These calculated values have been blurred a little, so none is exact.

Note on the P–vacancy complex (P(Ge)–Va(Ge)) in quartz-type GeO2 (remark: the host may rearrange around P_Ge–v_Ge(+1); the host may rearrange around P_Ge–v_Ge(0); P_Ge–v_Ge can rearrange into a lower defect): transition level below conduction band (+1/0) with approximate HSE06 is 2.3 eV.
Within approximate r2SCAN+rVV10, the work of separation for hexagonal Si3N4(10-10) on top of trigonal Ge2Sb2Te5(0001) comes to about 0.83 J/m².
Approximate HSE06 predicts the migration barrier (in all three dimensions) for H(i) diffusion in indium oxide In2O3 (Ia-3, bixbyite, +1 charge state) to be 0.8 eV.
Turning to H as an interstitial at the interface of Si0.5Ge0.5 on Si(001) (0.84×10¹⁴ per cm²) (remark: the alloy is an ordered stand-in), the approximate r2SCAN segregation energy (from the interior of Si) amounts to -0.03 eV.
Our approximate HSE06 estimate of the segregation energy (from the interior of Si) for the Si/Si0.75Ge0.25(001) heterostructure with Te replacing an interfacial Ge or Si atom (1.66×10¹⁴ per cm²) (remark: the alloy is an ordered stand-in) is 0.0 eV.
The table lists the approximate r2SCAN lowest energy found relative to the nearest pair (charge +2, 4.28 Å apart) for the F–Hf complex (F(O)–Hf(In)) in c-In2O3 as about -0.35 eV.
For Hf(i) diffusion in titanium oxide TiO2 (I41/amd, anatase, +4 charge state), the migration barrier (in all three dimensions) expected from approximate r2SCAN is about 2.13 eV.
Q: What is the approximate HSE06 + SOC electron barrier from the first layer into the second for GaAs0.125P0.875/In0.0625Al0.9375P on GaP0.9375Sb0.0625(110)? A: -0.8 eV.
For a system consisting of N on O's site next to a vacancy of O in alpha-quartz GeO2 (P3121) (remark: N_O–v_O(-1) has rearranged away from the named sites), the approximate HSE06 binding energy (positive if they attract) (Fermi level at the conduction band's bottom) is about 0.7 eV.
For reference, the approximate r2SCAN segregation energy at the deepest site for Al in the Ta matrix (T = 800 K) is -0.83 eV.
Entry for interstitial vanadium diffusion in GeO2 (P3121, α-quartz, +2 charge state, unpaired electrons: 3): approximate HSE06 migration barrier (along [0 0 1]) = about 0.3 eV.
The approximate r2SCAN functional places the segregation energy (from the interior of Si) for P in place of Ge or Si at the interface of Si0.5Ge0.5 on Si(001) (0.84×10¹⁴ per cm²) (remark: the alloy is an ordered stand-in) at 0.0 eV.
